Estimates for ideal, clean interfaces

| crystal | method | remark | work of separation [J/m²] |
|---|---|---|---|
| P4/nmm ZrSiSe(001) on Pm-3m Rb3AuO(100) | ML-estimated r²SCAN+rVV10 | this method failed a lab check: work of separation | 0.46 |
| P42/ncm AuBr(001) on Fm-3m MgS(100) | ML-estimated r²SCAN+rVV10 | - | 0.21 |
| Cu (001) in contact with NaTaO3 (120) (orthorhombic perovskite structure) | ML-estimated r²SCAN+rVV10 | this method failed a lab check: a work of adhesion's change between two substrates | 0.61 |
| CuInO2 (11-20) covered by Ti2AlC (0001) | ML-estimated r²SCAN+rVV10 | this method failed a lab check: work of separation | 4.13 |
| Pb2ZrTiO6 (100) [perovskite (110)] covered by ZnSnP2 (110) | ML-estimated r²SCAN+rVV10 | - | 1.11 |
| Pm-3m RuAl(111) on Im-3m Li(111) | ML-estimated r²SCAN+rVV10 | - | 3.01 |
| P4/nmm Ta2Se(001) on P63/mmc V2AlC(0001) | ML-estimated r²SCAN+rVV10 | - | 2.32 |
| CoGe2 (110) covered by NiAl (110) | ML-estimated r²SCAN+rVV10 | - | 2.75 |
| ScAuSn (110) covered by monoclinic Ga2O3 (100) | ML-estimated r²SCAN+rVV10 | - | 0.93 |
| P-62m Pd2Ge(11-21) on Pm-3m ScPt3(111) | ML-estimated r²SCAN+rVV10 | - | 3.26 |
| TaN (10-11) (P-62m) covered by Ni (100) | ML-estimated r²SCAN+rVV10 | - | 3.68 |
| Ag (100) covered by PrH2 (111) | ML-estimated r²SCAN+rVV10 | - | 1.42 |
| Er (10-10) covered by ZrB2 (11-20) | ML-estimated r²SCAN+rVV10 | - | 4.15 |
| PbSe (111) covered by Hf3AlN (001) | ML-estimated r²SCAN+rVV10 | this method failed a lab check: work of separation | 1.91 |
| FePt (101) covered by AuSn4 (010) | ML-estimated r²SCAN+rVV10 | - | 2.48 |
| Ga3PO7 (11-20) covered by CuGaS2 (101) | ML-estimated r²SCAN+rVV10 | - | 0.98 |
| Fd-3m LiZn(100) on P6/mmm YGa2(0001) | ML-estimated r²SCAN+rVV10 | - | 1.88 |
| Ir2Si (100) covered by ZrW2 (100) | ML-estimated r²SCAN+rVV10 | - | 6.17 |
| P6/mmm NdGa2(0001) on Pm-3n Nb3Te(111) | ML-estimated r²SCAN+rVV10 | - | 3.2 |
| I-4 ZnAl2Te4(100) on Ia-3 Mg3P2(100) | ML-estimated r²SCAN+rVV10 | - | 1.26 |
| AlInP2 (001) [zincblende (100)] covered by bcc W (110) | ML-estimated r²SCAN+rVV10 | this method failed a lab check: work of separation | 2.75 |
| RbSmO2 (10-14) covered by PbSe (110) | ML-estimated r²SCAN+rVV10 | - | 0.54 |
| Hf2S (10-10) covered by NbSe2 (0001) | ML-estimated r²SCAN+rVV10 | - | 1.37 |
| Fm-3m LuS(100) on Fm-3m LiCl(100) | ML-estimated r²SCAN+rVV10 | this method failed a lab check: work of separation | 0.82 |
| Ti3Ge (110) covered by TiGe2 (001) | ML-estimated r²SCAN+rVV10 | - | 3.15 |
| MgPSe3 (0001) covered by Fe (111) | ML-estimated r²SCAN+rVV10 | this method failed a lab check: work of separation | 2.05 |
| NiO (100) covered by NiSb (10-11) | ML-estimated r²SCAN+rVV10 | this method failed a lab check: work of separation | 1.49 |
| Nb2AlC (10-10) covered by Al (111) | ML-estimated r²SCAN+rVV10 | - | 2.2 |
| Fm-3m Cu(111) on F-43m InSb(111)A | ML-estimated r²SCAN+rVV10 | this method failed a lab check: work of separation | 1.62 |
| Im-3m Cr(100) on I4/mmm Ba2SnO4(001) | ML-estimated r²SCAN+rVV10 | this method failed a lab check: work of separation | 0.94 |
| P63/mmc Nb2GaC(0001) on Pnma IrSi(010) | ML-estimated r²SCAN+rVV10 | - | 5.05 |
| Al6Ge5 (10-11) covered by Cr2AlC (0001) | ML-estimated r²SCAN+rVV10 | this method failed a lab check: work of separation | 3.51 |